| Formula | Functional | Metal–substrate distance [Å] |
|---|---|---|
| bismuth(0001) on top of molybdenum diboride (10−14) | ML-r²SCAN+rVV10 | 2.3 |
| barium(110) on top of Ti-terminated pentatitanium trisilicide (10−11) | ML-r²SCAN+rVV10 | 2.1 |